Estimates, from a fitted model

For each compound: ML-estimated forbidden gap [eV]; ML-estimated enthalpy of formation [eV/atom]; ML-estimated thermal conductivity [W/(m K)]; ML-estimated Vickers hardness [GPa]
rhombohedral Cu2KBO3H2 (space group No. 155) | 3.35 -1.35 1.98 3.9
Tl2Mn6SiP4Cl10 | 2.75 -1.08 0.93 1.9
Zn0.96Cd0.04O | 3.09 -1.78 18.7 4.5
Ag2GeS4Zn | 2.54 -0.49 0.74 2.5
NiLa1.52Al0.48O4 | 3.38 -2.99 3.01 8
GaHoSr3S6 | 3.03 -2.07 0.92 3.5
Cd0.8Y0.525In1.575Ag0.1Te4 | 0.99 -0.62 0.74 1.6
CdErCsSe3 | 2.53 -1.55 0.83 1.5
tetragonal ZnAg2SiTe4 (space group No. 82) | 1.61 -0.24 0.74 2.1
PtSe0.4S0.6 | 0.92 -0.37 9.6 3.7
monoclinic Y2Si0.8Ge1.2O7 (space group No. 11) | 5.98 -3.23 3.56 9
ZnCs2Se2 | 3.50 -1.26 0.72 0.8
Al0.85Ga0.15As0.55Sb0.45 | 1.54 -0.41 9.4 4.7
TlSb2S4Cl | 1.86 -0.41 0.71 0.66
Be4NaP3 | 1.68 -0.47 9.2 7.0
Ba2As1.51Bi0.49Se5 | 1.25 -1.15 0.469 1.3
CrH2O2 (space group Immm) | 2.79 -1.43 4.14 5.1
Ca2LaN4V | 2.28 -1.38 3.97 6.8
K26Si4Cl12O15 | 4.84 -2.25 1.07 1.2
Pr4NSe3Cl3 | 2.70 -2.30 1.07 2.9
PtAg2TeO6 | 1.70 -0.74 2.19 4.5
CsZn0.08W1.92O6 | 3.19 -2.27 1.88 5.3
BGaAl2P4 | 2.21 -0.54 16.7 10
Zn2KBO3F2 | 6.00 -2.47 2.68 4.1
AgSbP2S6 | 1.99 -0.29 1.00 1.4
Li4H19K19Hg7Rh4Se19 | 1.90 -0.72 0.63 1.2
SnSrSb2 | 0.20 -0.56 2.08 1.9
Mg6S5Te | 3.96 -1.60 3.36 1.9
N2TeSeOCl2 | 2.65 -0.22 0.95 1.2
rhombohedral Sr2.82SmMg0.18RhO6 (space group No. 167) | 2.47 -2.83 1.56 8
Ba2CrReO6 | 0.28 -2.58 3.62 12
BaEuSnPdSe6 | 0.98 -1.19 0.67 2.3